Values estimated by a neural network for known or invented materials.

orthorhombic Th2Al2C3 in Pnnm by ML-r²SCAN => imaginary part of the interband dielectric function at 1 eV 11.5
tetragonal Sc2MgAs in P4/mmm by ML-r²SCAN => bulk modulus (K) 69 GPa
Ho2Cu2In in P4/mbm by ML-r²SCAN => C_abs/V of a small sphere in water (700–1350 nm) 5.97 μm²/μm³
orthorhombic Mg2ScZrAs4 in Cmmm by ML-r²SCAN => Debye temp. 340 K